Predictions of a model fitted to DFT for real and hypothetical materials (not simulated directly)

We ran ML-r2SCAN+rVV10 on the TaOBr2 bilayer (remark: this method failed a lab check) and found that its energy per unit area required to separate the layers is 0.234 J m⁻². We ran ML-r2SCAN on Ba2Sr2Be4SnSb [Amm2] and found that its plasma frequency is 2.02 eV. We ran ML-r2SCAN on the interface between Fe3Cd and a-ZrO2 (remark: a learned potential made the glass) and found that its work of separation W_sep without relaxation is 0.70 J m⁻². When ordered Mg0.25Cd0.75Cl2 [P-42m] is calculated with ML-r2SCAN+rVV10, the shear elastic modulus is 10.0 GPa. When H8Pt [I4/mmm] is calculated with ML-r2SCAN, the shear elastic modulus is 8.0 GPa. We ran ML-r2SCAN on a neutral vacant gallium site (Va_Ga) in Y3Mg3PtGa2 [Fm-3m] (Ga-rich) and found that its formation enthalpy is 2.27 eV. When TiIr3(100) on CaS(100) is calculated with ML-r2SCAN+rVV10 with HSE06 band edges (remark: this method failed a lab check), the Ec − EF at the interface is 0.67 eV. We ran ML-r2SCAN+U+rVV10 on Li5MnCl8 [Cmmm] (remark: without LO-TO splitting) and found that its highest-frequency Γ mode without LO–TO splitting is 382 cm^-1. When the (100) surface of ScRhIrZn [Pmmm] is calculated with ML-r2SCAN, the E_vac − EF is 4.36 eV. When BaHgTi2O6 [I-42m] is calculated with ML-r2SCAN, the r2SCAN-calculated ε_inf is 6.19. We ran ML-r2SCAN+U on MnGaIrO6 [C2/c] and found that its me* is 1.29 mₑ. We ran ML-r2SCAN+rVV10 on the (010) surface plane of cesium dichloroiodate [Pnma] and found that its ionization potential (IP) is 6.18 eV.